Estimates from a network trained on simulations (not simulated directly)

compound  functional  contact potential [eV]
I4/mmm Hf3Te2(001) on Fm-3m NbN(100)  ML-r²SCAN+rVV10  1.03